Learned estimates of DFT results for known or invented materials (not first-principles results):

ML-r²SCAN+rVV10 run on Cs₃BiSe₃ (P2₁3, #198), (100) facet, from the bulk band edges finished: VBM depth below vacuum = 3.97 eV